According to ML-PBEsol+U, BaNb2MoO9 (P42/mnm) (remark: without LO-TO splitting) has a highest zone-center phonon of 956 cm-1. According to ML-HSE06, MnRh₃Si₂As₃Se (R3m, No. 160) has an estimated band gap of 0.00 eV. At the ML-r²SCAN+rVV10 level, LiInCl₄O₁₂ in bilayer form (remark: this method failed a lab check) shows a work of separation of 0.316 J/m². According to ML-r²SCAN+rVV10, amorphous HfO₂-Y₂O₃-P₂O₅ (molar ratio 75:21.2:3.8) (remark: a learned potential made the glass) has a density of 7.64 g/cm³. According to ML-r²SCAN+U and HSE06, ordered Sr₂CuW₀.₅Mo₀.₅O₆ (P4/m, No. 83) has an electronic permittivity of 4.65. According to ML-r²SCAN, the yttrium indium sulfide Y₃InS₆ (R3, No. 146) has an estimated band gap of 2.34 eV. At the ML-r²SCAN level, the (110) face of RhIn₆ intermetallic (C2/c, No. 15) shows a work function of 4.04 eV. According to ML-r²SCAN, the barium gold gallium sulfide BaAu₃GaS₄ (P2₁/c, No. 14) has a formation energy of -0.86 eV/atom. According to ML-r²SCAN+rVV10, SnGeSi2 (I-42d) has a shear modulus of 52 GPa. According to ML-r²SCAN, YZn on AlP(001) has an interface energy of -0.67 J/m². According to ML-r²SCAN, amorphous Ti42P35Sc23 oxide (remark: a learned potential made the glass) has a static dielectric constant of 14.0. At the ML-r²SCAN level, Si₂BC₂P (Cmc2₁, No. 36) shows an estimated band gap of 1.84 eV. At the ML-r²SCAN+rVV10 level, amorphous As6Al5Se89 (remark: a learned potential made the glass) shows a density of 4.17 g/cm³. At the ML-r²SCAN with hybrid band edges level, amorphous Si0.6Al0.4S1.54N0.17 on GaAs (remark: a learned potential made the glass; this method failed a lab check) shows an electron barrier of 2.14 eV. At the ML-r²SCAN level, Hf₂Cu₂Sn intermetallic (Cmmm, No. 65) shows an estimated band gap of 0.00 eV. At the ML-r²SCAN level, the potassium barium oxide K₂BaO₂ (R3̄m, No. 166) shows an electronic permittivity by r2SCAN of 3.31.